# Surrogate-model predictions for known or invented materials (not first-principles results)

hexagonal SrCuAs [No. 194] was studied in ML-r2SCAN, where its mean linear CTE at 300 K equals 15 ppm/K.
Within ML-r2SCAN, cubic HfC [No. 225] is found to have a mean linear CTE at 300 K of 5 ppm/K.
orthorhombic ScAuHf [No. 59] was studied in ML-r²SCAN, quasi-harmonic to first order, where its mean linear thermal expansion coefficient at 300 K from r2SCAN equals 9 ppm/K.
orthorhombic NiPd₃ [No. 62] was studied in ML-r2SCAN, where its mean linear CTE at 300 K equals 13 ppm/K.